Surrogate-model predictions

With ML-predicted HSE06, we obtain for In on Si's site next to O on C's site in 4H-SiC (P63mc) a binding energy (positive if they attract) (In_Si(-1) + O_C(+2) → In_Si–O_C(+1)) of 2.05 eV.